Estimates, from a fitted model

For each compound: ML-estimated band-gap energy [electronvolts]; ML-estimated dielectric constant
Rb2Hg3Se4 | 1.95 13.8
Sn$_{0.96}$Sr$_{0.04}$Se$_{2}$ | 1.19 17.4
Ta$_{3}$Er$_{2}$K$_{3}$S$_{12}$ | 1.82 17.7
MgCd$_{3}$Te$_{0.06}$Se$_{3.94}$O$_{12}$ | 4.51 9.0
Li2SrGeSe4 [I-42m] | 2.55 11.1
KFeTe$_{2}$O$_{8}$ | 2.31 10.6
La$_{2}$Na$_{2}$Sb$_{2}$S$_{9}$ | 2.05 18.3
Zn0.7Ba0.3O | 3.69 14.8
Zn0.9Sn0.1Te | 1.85 11.6
Al$_{0.45}$Ga$_{0.55}$As | 1.98 11.7
CdNb$_{2}$SrNa$_{10}$O$_{12}$ | 3.73 12.6
RbTb3Se5 | 1.81 13.4
Hg$_{0.86}$Cd$_{0.14}$Se | 0.56 22.1
Ca$_{2}$SiTe$_{4}$ | 1.42 12.0
Cs$_{2}$SnBr$_{4.1}$Cl$_{1.9}$ | 3.30 7.0
BiInS$_{3}$ | 1.39 36.0
YZn3P3 [P63/mmc] | 0.82 18.7
Nb$_{2}$MgBa$_{3}$S$_{9}$ | 1.51 33.7
Cs19In4Hg7H19Se19N4 | 2.03 10.2
C0.97B0.03 | 3.87 5.8
Cu$_{0.89}$Sn$_{0.13}$Ge$_{2.47}$Sb$_{2.5}$ | 0.51 28.2
AlN$_{0.96}$As$_{0.04}$ [P6$_{3}$mc] | 5.47 9.5
LiPO$_{5}$Te | 4.57 11.2
P2C | 1.68 10.1
SnO$_{0.99}$S$_{0.01}$ | 1.06 17.8
Li$_{4}$Rb$_{3}$N$_{7}$O$_{14}$ | 3.22 5.0
Rb$_{2}$S$_{5}$N$_{2}$ | 2.55 6.8
Cd$_{3}$Te$_{2}$Mo$_{0.95}$W$_{0.05}$O$_{10}$ | 3.79 14.8
Zn$_{3}$Nd$_{4}$O$_{10}$ | 3.94 22.0
Ga$_{1.92}$Sn$_{0.08}$O$_{3}$ | 4.94 12.0
AlC$_{4}$NO$_{10}$ | 5.62 3.58
K$_{0.25}$Cs$_{0.75}$BiSe$_{1.2}$S$_{0.4}$Te$_{0.4}$ | 0.76 28.2